According to ML-r2SCAN meta-GGA, EuTi$_5$NiSb$_3$Ir (I$\bar{4}$, tetragonal) (remark: probably metallic, and in good metals electrons carry most of the heat) has a minimum lattice thermal conductivity of 0.744 W/(m K). At the ML-r2SCAN meta-GGA level, the Y-Hf-Cu compound YHfCu (P4/nmm, tetragonal) shows an absorption of a small sphere in water (400 to 700 nm) of 18.5 μm²/μm³. According to ML-r2SCAN meta-GGA, MgSb$_8$Pd$_3$Ru$_3$ (R$\bar{3}$, rhombohedral) has a states at the Fermi level of 0.393 per eV per atom. At the ML-r2SCAN meta-GGA level, CaMnTeO6 (P-31c) shows a magnetisation of 0.003 T.